# Values estimated by a neural network for real and hypothetical materials

## KHCO2 (Cmcm)
ML-HSE results
predicted energy band gap: 6.19 eV

## K2La2USi20S45 (C2/m)
ML-HSE results
predicted energy band gap: 2.21 eV

## K2OsBrI5 (I4mm)
ML-HSE results
predicted energy band gap: 1.09 eV

## Ba6PbO8 (Fm-3m)
ML-DD-r2SCANH with spin-orbit coupling results
predicted energy band gap: 3.32 eV